A fitted model's guesses for materials that may not exist

| Formula | Space group | Case | Method | Remark | Result |
|---|---|---|---|---|---|
| Al2SiO5 | Pnnm | interstitial H | an ML model of the study of a defect (r²SCAN, against HSE06's band edges) | further charges may be stable | defect's formation energy in mid-gap, under the growth that favours it 1.28 eV |
| Sc₂₁Ga₁₅SiC₇ | Pm3̄m | - | ML-r2SCAN | - | bulk modulus 103 GPa |
| NbRe2C2 | Pmm2 | - | ML-r2SCAN | - | formation energy -0.20 eV/atom |
| RuAl(110)/TiO2-terminated BaTiO₃(001) | - | - | ML-r²SCAN+rVV10 with HSE06 band edges | - | electron barrier 0.11 eV |
| Y₅Ti₂Ni₆Ir₆ | Pm3̄m | - | ML-r2SCAN | - | predicted band gap 0.00 eV |
| Cu₂CdSiTe₂Se₂ | Fmm2 | Va_Cd, under the most favorable growth conditions for the defect | ML-r²SCAN+rVV10 with HSE06 band edges | further charges may be stable | formation energy with Fermi level in mid gap 0.49 eV |
| Rb₂Sn₂O₃ | Pnma | - | ML-r²SCAN+rVV10 | without LO-TO splitting | highest zone-center phonon 679 cm-1 |
| AgAlSe₂ | I4̄2d | Ag–Al exchange defect, charge: 0 | ML-r2SCAN | - | energy to exchange two nearby atoms 1.79 eV |